Estimated by a model fitted to DFT

crystal, method, remark, result
V(110) on Ta2C(01−12) (anti-CdI2 structure), surrogate r²SCAN+rVV10, "this method has passed no lab check, and failed one on pairs that react", interfacial cleavage energy 4.63 J/m^2
NbIr (110)/Sn (101) interface, surrogate r²SCAN+rVV10, -, work of separation (WoS) 3.06 J/m^2
Mo₃Al₂C (100)/AlF₃ (011̄2) interface, surrogate r²SCAN+rVV10, this method failed a lab check: work of separation, work of separation (WoS) 1.03 J/m^2
Zn (0001)/WO₂ (111), surrogate r²SCAN+rVV10, "this method has passed no lab check, and failed one on pairs that react", interfacial cleavage energy 0.88 J/m^2
P63/mmc Ti(10-10) on Pnma MoGe2(100), surrogate r²SCAN+rVV10, -, work of separation (WoS) 4.26 J/m^2
CoAl (110)/InP (110) interface, surrogate r²SCAN+rVV10, this method failed a lab check: work of separation, work of separation (WoS) 2.22 J/m^2
PbTi₃O₇ (101)/RbLaO₂ (0001) interface, surrogate r²SCAN+rVV10, -, work of separation (WoS) 0.35 J/m^2
LaBi (100)/TiIr₃ (100) interface, surrogate r²SCAN+rVV10, -, work of separation (WoS) 2.76 J/m^2
ScTe (101̄0)/Mo (110) interface, surrogate r²SCAN+rVV10, -, work of separation (WoS) 1.53 J/m^2
Pd₁₃Te₃ (100)/PbSe (100) interface, surrogate r²SCAN+rVV10, this method failed a lab check: work of separation, work of separation (WoS) 1.46 J/m^2
Er (0001)/Mo₂N (001) interface, surrogate r²SCAN+rVV10, -, work of separation (WoS) 3.53 J/m^2
hexagonal ZnS (101̄0)/Cu₂ZnSiS₄ (010) interface, surrogate r²SCAN+rVV10, -, work of separation (WoS) 0.6 J/m^2
P63/mmc MnSb(10-10) on Im-3m Ta(110), surrogate r²SCAN+rVV10, -, work of separation (WoS) 2.88 J/m^2
Ru (0001)/LiTl (110) interface, surrogate r²SCAN+rVV10, -, work of separation (WoS) 2.83 J/m^2
Cu (111)/SrAgP (0001) interface, surrogate r²SCAN+rVV10, this method failed a lab check: work of separation, work of separation (WoS) 1.71 J/m^2
LaBi (100)/HoHg (100) interface, surrogate r²SCAN+rVV10, -, work of separation (WoS) 1.64 J/m^2
Ba₂MgWO₆ (100)/Ga₂AsP (001) [zincblende (100)] interface, surrogate r²SCAN+rVV10, -, work of separation (WoS) 1.56 J/m^2
LaPt₂ (100)/CaZrO₃ (010) interface, surrogate r²SCAN+rVV10, this method failed a lab check: work of separation, work of separation (WoS) 2.22 J/m^2
NbP (001)/PbSe (100) interface, surrogate r²SCAN+rVV10, this method failed a lab check: work of separation, work of separation (WoS) 2.28 J/m^2
Ta₂AlC (0001)/SrF₂ (111) interface, surrogate r²SCAN+rVV10, this method failed a lab check: work of separation, work of separation (WoS) 0.66 J/m^2
AgScO₂ (0001)/B₆As (011̄2) interface, surrogate r²SCAN+rVV10, -, work of separation (WoS) 1.93 J/m^2
Fd-3m ScNi2(110) on Pnma Cr3C2(100), surrogate r²SCAN+rVV10, -, work of separation (WoS) 4.32 J/m^2
V₂MoO₈ (010)/Ag₂BaSnSe₄ (010) interface, surrogate r²SCAN+rVV10, -, work of separation (WoS) 0.49 J/m^2
NbIr (101)/Si₂CN₄ (100) interface, surrogate r²SCAN+rVV10, this method failed a lab check: work of separation, work of separation (WoS) 2.16 J/m^2
RuAl (110)/RhSi (110), surrogate r²SCAN+rVV10, "this method has passed no lab check, and failed one on pairs that react", interfacial cleavage energy 3.59 J/m^2
hexagonal NbN (101̄1)/V (100) interface, surrogate r²SCAN+rVV10, -, work of separation (WoS) 4.45 J/m^2
Ca(111) on Zr-ended CaZrO3(010) (orthorhombic perovskite structure), surrogate r²SCAN+rVV10, this method failed a lab check: a work of adhesion's change between two substrates, interfacial cleavage energy 1.38 J/m^2
YSb (100)/OsSi (100) interface, surrogate r²SCAN+rVV10, this method failed a lab check: work of separation, work of separation (WoS) 2.28 J/m^2
PtCoO₂ (011̄2)/CoSn₂ (100) interface, surrogate r²SCAN+rVV10, -, work of separation (WoS) 1.65 J/m^2
Ir (001)/Si₂N₂O (010), surrogate r²SCAN+rVV10, this method failed its lab check, interfacial cleavage energy 2.76 J/m^2
P4/mmm MnIr(112) on C2/m In2Ge2O7(110), surrogate r²SCAN+rVV10, this method failed a lab check: work of separation, work of separation (WoS) 1.96 J/m^2
Cmcm ZrSi(010) on I4/mcm KN3(001), surrogate r²SCAN+rVV10, this method failed a lab check: work of separation, work of separation (WoS) 0.8 J/m^2